# Surrogate-model predictions for known or invented materials

We ran ML-r2SCAN meta-GGA on C$_3$Mo$_2$O$_3$Sc$_4$ (#164) and found that its A$_U$ is 0.08.

We ran ML-r2SCAN meta-GGA on M'-GdO$_4$Ta and found that its A$_U$ is 0.4.

When CuIrY$_2$ (#11) is calculated with ML-r2SCAN meta-GGA, the A$_U$ is 0.6.

When Ru$_3$Sb$_3$Sn$_4$ (#229) is calculated with ML-r2SCAN meta-GGA, the A$_U$ is 0.12.

When HfO (#194) is calculated with ML-r2SCAN meta-GGA, the A$_U$ is 0.17.

We ran ML-r2SCAN meta-GGA on Ga$_3$IrRh$_4$Sr$_2$ (#115) and found that its A$_U$ is 0.22.

We ran ML-r2SCAN meta-GGA on FeIn$_6$Mg$_2$Sc$_3$Ta (#21) and found that its A$_U$ is 0.5.

When C$_{18}$H$_{48}$GeSi$_4$ (#146) is calculated with ML-r²SCAN+rVV10, the A$_U$ is 0.6.

When HgGa2Se3 (C2/m) is calculated with ML-r²SCAN+rVV10, the A$_U$ is 3.

When C$_2$Hf$_6$N$_3$Tl$_{10}$Y$_4$ (#38) is calculated with ML-r2SCAN meta-GGA, the A$_U$ is 0.4.

We ran ML-r2SCAN meta-GGA on La$_{15}$Ni$_{17}$Sn$_4$Y$_{12}$ (#123) and found that its A$_U$ is 0.24.

When CuGa$_2$Mn$_6$PbSe$_6$ (#10) is calculated with ML-r2SCAN meta-GGA, the A$_U$ is 0.4.

When AuSbSnY (#216) is calculated with ML-r2SCAN meta-GGA, the A$_U$ is 0.6.

When Cu$_3$Ti$_4$ (#191) is calculated with ML-r2SCAN meta-GGA, the A$_U$ is 0.21.

We ran ML-r2SCAN meta-GGA on ordered AlAs$_{0.5}$P$_{0.5}$ (#115) and found that its A$_U$ is 0.5.

When Ba$_3$Cu$_2$Ga (#123) is calculated with ML-r2SCAN meta-GGA, the A$_U$ is 0.12.

When Rh4ZnPt (R-3m) is calculated with ML-r2SCAN meta-GGA, the A$_U$ is 0.4.

When F$_{15}$SSe$_2$V$_3$Zn$_3$ (#25) is calculated with ML-r2SCAN meta-GGA, the A$_U$ is 2.1.

We ran ML-r2SCAN meta-GGA on HfInOTi (#164) and found that its A$_U$ is 0.20.

We ran ML-r²SCAN+U on Cr$_6$EuMn$_5$O$_{23}$Sr$_4$ (#160) and found that its A$_U$ is 0.08.

We ran ML-r2SCAN meta-GGA on Ge$_2$Ni$_6$Sc$_3$ (#229) and found that its A$_U$ is 0.3.

We ran ML-r2SCAN meta-GGA on Al$_{20}$GdNb$_2$ (#227) and found that its A$_U$ is 0.05.

We ran ML-r2SCAN meta-GGA on Ge$_{24}$Ru$_{24}$ScTi$_3$ (#8) and found that its A$_U$ is 0.26.

When Be$_2$F$_{18}$MgPb$_2$Po (#10) is calculated with ML-r2SCAN meta-GGA, the A$_U$ is 1.5.

When AgF$_4$Tl (#140) is calculated with ML-r2SCAN meta-GGA, the A$_U$ is 0.3.

We ran ML-r²SCAN+rVV10 on Cr$_8$Hg$_4$SeSr$_6$Te$_{15}$ (#115) and found that its A$_U$ is 0.6.

We ran ML-r²SCAN+rVV10 on CdFe3Sb3PtSe8 (I-42d) and found that its A$_U$ is 0.6.

When In$_4$Ir$_2$Mo$_3$N$_2$Ti$_3$ (#51) is calculated with ML-r2SCAN meta-GGA, the A$_U$ is 0.21.

When AgCrF$_6$ (#2) is calculated with ML-r²SCAN+U, the A$_U$ is 5.

When CuHfNiSc (#216) is calculated with ML-r2SCAN meta-GGA, the A$_U$ is 0.05.

When Mg$_4$O$_9$Ru$_2$ (#15) is calculated with ML-r²SCAN+U, the A$_U$ is 0.18.

When Zn3In6Ni2Ru4 (C2) is calculated with ML-r2SCAN meta-GGA, the A$_U$ is 0.4.